At the ML-r2SCAN+rVV10 with HSE06 band edges level, V(110) on diamond-type C(111) shows a ΦBn of 4.0 eV.

At the ML-r2SCAN level, the interchange of one Mg atom and one Ge atom in BaMg4Ge2 [P42/mnm] (charge: 0) shows an energy cost of swapping two nearby atoms of 1.6 eV.

At the ML-r2SCAN and r2SCAN+rVV10 level, BaIn2Fe4Te5Se3 [P4/nbm] shows an εs of 17.

At the ML-rev-vdW-DF2 level, NaSiPdI [C2/m] shows an estimated E_gap of 0.0 eV.

According to ML-HSE06, SrMo2O4 [Pmmn] has an electronic contribution to the dielectric constant of 4.9.

According to ML-r2SCAN+rVV10, Au(111) on Ti-terminated Ti2GaC(0001) (remark: this method failed a lab check) has an interfacial work of separation of 4.3 J/m2.

According to ML-r2SCAN+rVV10, amorphous Ni85Si8Ge7 oxide (remark: a learned potential made the glass) has an elastic modulus of 100 GPa.

According to ML-r2SCAN, La4Y6Zn5S20 [Fd-3m] has a mh* of 1.2 m0.